{"formula": "pentatantalum trisilicide/InAlP2 (001)", "xc": "ML-r2SCAN with HSE06 band edges", "remark": "this method failed a lab check", "Ec − EF at the interface [eV]": 1.06}
{"formula": "amorphous Si21.3Ca8.6B7.5O62.5", "xc": "ML-r2SCAN+rVV10", "remark": "a learned potential made the glass", "Young's modulus (Y) [GPa]": 59}